Calculated results with some random noise added

HfSiO4 (space group I41/amd, No. 141), La–P complex (La_Hf–P_Si) | approximate HSE06 (remark: La_Hf–P_Si(-4) has rearranged away from the named sites; some electrons of La_Hf–P_Si(-4) may be the host's own; La_Hf–P_Si(-4) may not be converged; some electrons of P_Si(-3) may be the host's own) | pair binding energy (La_Hf¹⁻ + P_Si³⁻ → (La_Hf-P_Si)⁴⁻, > 0 is attractive): -0.62 eV
3C-SiC, B–B complex (B_C–B_C) | approximate HSE06 (remark: at or just beyond a band edge in HSE06) | charge-state transition level (4+/1+) referenced to the VBM: 0.51 eV
β-Si3N4, C–Ti complex (C_N–Ti_Si) | approximate HSE06 | pair binding energy (C_N⁰ + Ti_Si⁰ → (C_N-Ti_Si)⁰, > 0 is attractive): -0.36 eV
o-HfO2 (space group Pca21, No. 29), Mg–Sr complex (Mg_Hf–Sr_Hf) | approximate HSE06 | pair binding energy (Fermi energy at mid-gap, > 0 is attractive): -0.69 eV
alpha-Al2O3, Ga–La complex (Ga_Al–La_Al) | approximate HSE06 | pair binding energy (Ga_Al⁰ + La_Al⁰ → (Ga_Al-La_Al)⁰, > 0 is attractive): -0.11 eV
diamond cubic Si (space group Fd-3m, No. 227), C–C complex (C_Si–C_Si) | approximate HSE06 | charge-state transition level (1−/2−) referenced to the VBM: 0.72 eV
rutile SnO2 (space group P42/mnm), In on Sn's site next to interstitial H | approximate HSE06 | pair binding energy (neutral pair from neutral constituents, > 0 is attractive): 2.87 eV
zircon-type ZrSiO4 (space group I41/amd, No. 141), migration of the Ti interstitial, q = +2, unpaired electrons: 2 | approximate r2SCAN | Em along [0 0 1]: 0.14 eV
baddeleyite (ZrO2), Ca–Si complex (Ca_Zr–Si_Zr) | approximate HSE06 (remark: some electrons of Ca_Zr–Si_Zr(-3) may be the host's own) | charge-state transition level (2−/3−) referenced to the VBM: 5.16 eV
cubic CdTe, Ga–vacancy complex (Ga_Cd–V_Te) | approximate HSE06 | pair binding energy (Ga_Cd¹⁺ + V_Te⁰ + 2 e⁻ → (Ga_Cd-V_Te)¹⁻, > 0 is attractive): 1.01 eV
fcc Ni (space group Fm-3m, No. 225), vacancy-mediated Mg diffusion on the Ni sublattice | approximate r2SCAN | migration energy (Em) for three-dimensional transport: 1 eV
rutile GeO2, F–H complex (F_O–H_i) | approximate HSE06 | pair binding energy (Fermi energy at the valence band edge, > 0 is attractive): -0.29 eV